Surrogate-model predictions for real and hypothetical materials (not calculations):

When PtPd₂Sc₈ (C2/m) is calculated with ML-r²SCAN, the estimated band gap is 0.00 eV.

When AuCaGe₂ (Immm) is calculated with ML-r²SCAN, the estimated band gap is 0.00 eV.

We ran ML-r2SCAN+rVV10 on Sr₄SiF₄ (P4₂/nmc) and found that its estimated band gap is 0.77 eV.

When Bi12Se19 (R-3m) is calculated with ML-r2SCAN+rVV10, the estimated band gap is 0.21 eV.